A fitted model's guesses for real and hypothetical materials (not simulated directly).

With ML-r²SCAN, we obtain for Ti3MnRh2 [P4/mmm] a lowest plasmon frequency of 10.8 eV.
With ML-r2SCANh, we obtain for BaLi2S4Sn [I222] an estimated energy gap including spin-orbit interaction of 3.50 eV.
With ML-r²SCAN, we obtain for CaGa4Rh [Pmma] a visible transmittance T_vis at a film thickness of 10 nm of 13.7 %.
With ML-r²SCAN, we obtain for InS3Y [P21/m] a Debye temperature Θ_D based on the mean phonon frequency ⟨ω⟩ of 361 K.
With ML-r2SCAN + spin-orbit coupling, we obtain for Ca2Cl6Sr [P-31m] a coefficient α of the SOC-induced valence-band spin splitting of 0.0000 eV Å.
Calculations on P63/mmc Ti(10-11) on I4/mmm Ca4Sb2O(001) with ML-r2SCAN+rVV10 with HSE06 band edges (remark: this method failed a lab check) yield a hole barrier height of 1.26 eV.
Calculations on Ca2Cu2Zn15 [R-3m] with ML-r²SCAN yield a DOS at E_F of 0.312 per eV per atom.
Calculations on InMo4P2Si [Fmm2] with ML-r²SCAN yield a DOS at E_F of 0.555 per eV per atom.